Surrogate-model predictions

| compound | method | remark | result |
|---|---|---|---|
| barium(110)/indium oxide (0001) (corundum structure) interface | ML-r²SCAN+rVV10 | this method failed a lab check: a work of adhesion's change between two substrates | work of separation (WoS) 2.46 J m-2 |
| C2/m TaAs2(20-1) on C2/c GdNbO4(010) | ML-r²SCAN+rVV10 | this method failed a lab check: work of separation | work of interfacial separation 0.57 J m-2 |
| BaZrN<sub>2</sub>(001)/silver bromide (100) | ML-r²SCAN+rVV10 | - | work of interfacial separation 1 J m-2 |
| ruthenium monosilicide (110)/gadolinium scandate (001) | ML-r²SCAN+rVV10 | - | work of interfacial separation 1.97 J m-2 |
| niobium ditelluride (20-1)/zirconium monosilicide (001) | ML-r²SCAN+rVV10 | - | work of interfacial separation 1.13 J m-2 |
| iridium(110)/Pt<sub>3</sub>Ge(101) | ML-r²SCAN+rVV10 | - | work of interfacial separation 4.21 J m-2 |
| Fd-3m ZrW2(110) on Fm-3m LiBr(110) | ML-r²SCAN+rVV10 | this method failed a lab check: work of separation | work of interfacial separation 1.04 J m-2 |
| tungsten(110)/Re-terminated rhenium diboride (0001) (rhenium diboride type) interface | ML-r²SCAN+rVV10 | this method has passed no lab check, and failed one on pairs that react | work of separation (WoS) 6.91 J m-2 |
| hexagonal niobium nitride (10-10)/CuAu<sub>3</sub>(111) | ML-r²SCAN+rVV10 | - | work of interfacial separation 1.31 J m-2 |
| nickel monoaluminide (111)/indium phosphide (111)B | ML-r²SCAN+rVV10 | this method failed a lab check: work of separation | work of interfacial separation 2.69 J m-2 |
| sodium pentasulfide (110)/calcium zirconate (010) | ML-r²SCAN+rVV10 | - | work of interfacial separation 0.66 J m-2 |
| SrPd<sub>5</sub>(11-21)/PdHg(101) | ML-r²SCAN+rVV10 | - | work of interfacial separation 2.32 J m-2 |
| Nb<sub>3</sub>B<sub>4</sub>(001)/iridium(110) | ML-r²SCAN+rVV10 | - | work of interfacial separation 5.46 J m-2 |
| Co<sub>2</sub>FeAl(111)/vanadium nitride (100) | ML-r²SCAN+rVV10 | - | work of interfacial separation 3.55 J m-2 |
| CuAl(10-1)/magnesium cyanamide (01-12) | ML-r²SCAN+rVV10 | this method failed a lab check: work of separation | work of interfacial separation 0.76 J m-2 |
| lithium chloride (100)/Ba<sub>2</sub>ZnN<sub>2</sub>(001) | ML-r²SCAN+rVV10 | - | work of interfacial separation 0.43 J m-2 |
| P63/mcm Ti5Si3(10-10) on Pm-3m PaIr3(100) | ML-r²SCAN+rVV10 | - | work of interfacial separation 5.39 J m-2 |
| zirconium silicon selenide (001)/triclinic HZO(001) [baddeleyite (001)] | ML-r²SCAN+rVV10 | this method failed a lab check: work of separation | work of interfacial separation 1.29 J m-2 |
| LuIr<sub>2</sub>(100)/beryllium oxide (10-10) | ML-r²SCAN+rVV10 | this method failed a lab check: work of separation | work of interfacial separation 1.24 J m-2 |
| vanadium(100)/InGaAs<sub>2</sub>(001) [zincblende (100)] | ML-r²SCAN+rVV10 | this method failed a lab check: work of separation | work of interfacial separation 3.21 J m-2 |
| Sb<sub>2</sub>TeSe<sub>2</sub>(0001)/CaCd<sub>2</sub>P<sub>2</sub>(0001) | ML-r²SCAN+rVV10 | - | work of interfacial separation 0.53 J m-2 |
| cobalt monogermanide (001)/cesium lead chloride (100) | ML-r²SCAN+rVV10 | this method failed a lab check: work of separation | work of interfacial separation 1.33 J m-2 |
| iridium(100)/zirconium(0001) | ML-r²SCAN+rVV10 | - | work of interfacial separation 6.78 J m-2 |
| niobium(110)/magnesium tantalate (101) | ML-r²SCAN+rVV10 | this method failed a lab check: work of separation | work of interfacial separation 2.02 J m-2 |
| ThCu<sub>2</sub>P<sub>2</sub>(10-11)/magnesium chloride (0001) | ML-r²SCAN+rVV10 | - | work of interfacial separation 0.28 J m-2 |
| hafnium digermanide (021)/potassium selenide (110) | ML-r²SCAN+rVV10 | this method failed a lab check: work of separation | work of interfacial separation 0.57 J m-2 |
| Pm-3m MgAu(100) on I41/amd YSi2(101) | ML-r²SCAN+rVV10 | - | work of interfacial separation 2.2 J m-2 |
| niobium diboride (10-11)/Mo<sub>3</sub>B<sub>2</sub>(110) | ML-r²SCAN+rVV10 | - | work of interfacial separation 5.31 J m-2 |
| nickel monoaluminide (110)/copper indium sulfide (101) | ML-r²SCAN+rVV10 | this method failed a lab check: work of separation | work of interfacial separation 1.24 J m-2 |
| yttrium dodecaboride (111)/TiIr<sub>3</sub>(111) | ML-r²SCAN+rVV10 | - | work of interfacial separation 5.98 J m-2 |
| Fm-3m ThN(100) on Fm-3m PbS(100) | ML-r²SCAN+rVV10 | this method failed a lab check: work of separation | work of interfacial separation 1.38 J m-2 |
| thorium mononitride (100)/niobium diselenide (0001) | ML-r²SCAN+rVV10 | - | work of interfacial separation 2.35 J m-2 |